Surrogate-model predictions for real and hypothetical materials (not calculations)

interface of InAlAs (In fraction 0.8125) with InAlAs (In fraction 0.5) grown on GaSb(001)
functional: ML-HSE06 with spin–orbit coupling
remark: this method failed a lab check
electron barrier from the first layer into the second: 0.38 eV

AlAs0.0625Sb0.9375/InAs0.125P0.875 on InP(001)
functional: ML-HSE06 with spin–orbit coupling
remark: this method failed a lab check
electron barrier from the first layer into the second: -0.65 eV